A fitted model's guesses for known or invented materials

Q: What does ML-r2SCAN meta-GGA give for Ru in Al at 650 K?
A: The grain-boundary segregation free energy ΔG_seg is -0.48 eV.

Q: What does ML-r2SCAN meta-GGA give for Mg in Cu at 900 K?
A: The grain-boundary segregation free energy ΔG_seg is -0.44 eV.

Q: What does ML-r2SCAN meta-GGA give for oxygen in copper at 750 K?
A: The grain-boundary segregation free energy ΔG_seg is -0.81 eV.

Task: estimate the ML-r2SCAN meta-GGA result for oxygen in aluminum at 550 K.
Answer: grain-boundary segregation free energy ΔG_seg -0.33 eV

Q: What does ML-r2SCAN meta-GGA give for potassium in palladium at 550 K?
A: The grain-boundary segregation free energy ΔG_seg is -0.98 eV.

Q: What does ML-r2SCAN meta-GGA give for gold in copper at 400 K?
A: The grain-boundary segregation free energy ΔG_seg is -0.34 eV.

Q: What does ML-r2SCAN meta-GGA give for niobium in ruthenium at 500 K?
A: The grain-boundary segregation free energy ΔG_seg is -0.33 eV.

Task: estimate the ML-r2SCAN meta-GGA result for Ni in Ti at 800 K.
Answer: grain-boundary segregation free energy ΔG_seg -0.63 eV

Q: What does ML-r2SCAN meta-GGA give for I in Mo at 550 K?
A: The grain-boundary segregation free energy ΔG_seg is -1.75 eV.

Task: estimate the ML-r2SCAN meta-GGA result for calcium in copper at 500 K.
Answer: grain-boundary segregation free energy ΔG_seg -1.39 eV

Q: What does ML-r2SCAN meta-GGA give for S in Cu at 750 K?
A: The grain-boundary segregation free energy ΔG_seg is -0.95 eV.

Q: What does ML-r2SCAN meta-GGA give for lead in gold at 600 K?
A: The grain-boundary segregation free energy ΔG_seg is -0.47 eV.

Q: What does ML-r2SCAN meta-GGA give for Nb in Au at 600 K?
A: The grain-boundary segregation free energy ΔG_seg is -0.20 eV.

Task: estimate the ML-r2SCAN meta-GGA result for nickel in tantalum at 850 K.
Answer: grain-boundary segregation free energy ΔG_seg -1.30 eV

Task: estimate the ML-r2SCAN meta-GGA result for Au in Cu at 900 K.
Answer: grain-boundary segregation free energy ΔG_seg -0.32 eV

Task: estimate the ML-r2SCAN meta-GGA result for cadmium in molybdenum at 600 K.
Answer: grain-boundary segregation free energy ΔG_seg -1.01 eV